{"formula": "lithium orthoniobate (Li3NbO4)", "sg": "P2/c", "xc": "ML-r²SCANh", "static dielectric constant": 20.0}
{"formula": "Cu3Au (100)/aluminum (111) interface", "xc": "ML-r²SCAN+rVV10", "remark": "this method failed a lab check", "work of separation [J/m²]": 3.35}
{"formula": "lithium hexafluorostannate (Li2SnF6)", "sg": "P42/mnm", "xc": "ML-r²SCAN0", "remark": "without LO-TO splitting", "top zone-centre optical mode [1/cm]": 646}
{"formula": "Au3Pb5Mn10S24", "sg": "F-43m", "xc": "ML-PBEsol", "K0 [GPa]": 77}
{"formula": "Ga3Y5", "sg": "P63/mcm", "case": "neutral V_Y center, Y-rich", "xc": "ML-r2SCAN", "defect formation enthalpy ΔHf [eV]": 2.29}
{"formula": "In3La2Si2", "sg": "C2/m", "xc": "ML-PBEsol", "intrinsic resistivity at 300 K [μΩ·cm]": 29.1}
{"formula": "GdRbP4O12", "sg": "P21/c", "xc": "ML-r2SCAN", "remark": "without LO-TO splitting", "top zone-centre optical mode [1/cm]": 1332}
{"formula": "glassy Se0.67As0.22Sb0.11", "xc": "an ML model of a learned potential", "mass density (ρ) [g/cc]": 4.53}
{"formula": "La2TcAgSn8Pd", "sg": "P4mm", "xc": "ML-r2SCAN", "intraband plasma frequency [eV]": 3.12}
{"formula": "MoSSe monolayer (Se side down) supported on zirconium silicon sulfide", "xc": "ML-r²SCAN+rVV10", "unrelaxed interfacial cleavage energy [J/m²]": 0.30}
{"formula": "calcium (110)/indium fluoride (01-12)", "xc": "ML-r²SCAN+rVV10 with HSE06 band edges", "remark": "this method failed a lab check", "n-SBH [eV]": -0.18}
{"formula": "InScLaHN", "sg": "Cmce", "xc": "ML-r2SCAN", "intrinsic resistivity at 300 K [μΩ·cm]": 49}
{"formula": "InMg11Sb9", "sg": "Iba2", "xc": "ML-r²SCAN+rVV10", "effective mass of holes [mₑ]": 0.46}
{"formula": "glassy Sb0.62Ca0.38", "xc": "ML-r2SCAN", "remark": "a learned potential made the glass", "static relative permittivity εr": 23.6}
{"formula": "interface between Ta3Fe and a-HfO2", "xc": "ML-r2SCAN", "remark": "a learned potential made the glass; this method failed a lab check", "Φm,eff [eV]": 3.74}
{"formula": "Rh4TiLa2Si3", "sg": "P-4m2", "xc": "ML-r2SCAN", "G [GPa]": 53}